crystal; theory; specific interfacial energy [J m-2]
interface between NbB and β-Ga2O3 (100); ML-DFT (r2SCAN); 0.97
interface between YRh and 4H-SiC (0001); ML-DFT (r2SCAN); 1.28
interface between NbCo2 and SiGe (110); ML-DFT (r2SCAN); 0.57
interface between PtAl2 and AlP (001); ML-DFT (r2SCAN); 1.14
interface between Yb3Si5 and CdS (10-10); ML-DFT (r2SCAN); -0.60
interface between Ni2Si and CdS (10-10); ML-DFT (r2SCAN); 1.49
interface between VB and Ga2AsSb (110); ML-DFT (r2SCAN); 2.00
interface between ErGa3 and 6H-SiC (0001); ML-DFT (r2SCAN); 1.45
interface between Zr5Si3 and β-Ga2O3 (001); ML-DFT (r2SCAN); -1.99
interface between Sc5Si3 and ZnS (110); ML-DFT (r2SCAN); -1.05
interface between NbCrN and AlN (0001); ML-DFT (r2SCAN); 0.72
interface between YAu and InAlP2 (110); ML-DFT (r2SCAN); -0.48
interface between Ti5Ge3 and GaAs (100); ML-DFT (r2SCAN); 0.46
interface between Mg2Au and c-BN (001); ML-DFT (r2SCAN); 3.66
interface between V5Si3 and SiGe (110); ML-DFT (r2SCAN); 1.60
interface between Ta2Ni and GaP (100); ML-DFT (r2SCAN); 0.43